1. triclinic GaAl₂SI₅ (P1̄, #2): ML-r²SCAN+rVV10 (remark: without LO-TO splitting) ω_max(Γ) 481 1/cm
2. In0.3125Ga0.6875As0.375Sb0.625/In0.0625Ga0.9375Sb on GaSb(001): ML-HSE06 + SOC (remark: this method failed a lab check) Ec(In₀.₀₆₂₅Ga₀.₉₃₇₅Sb) - Ec(In₀.₃₁₂₅Ga₀.₆₈₇₅As₀.₃₇₅Sb₀.₆₂₅) 0.38 eV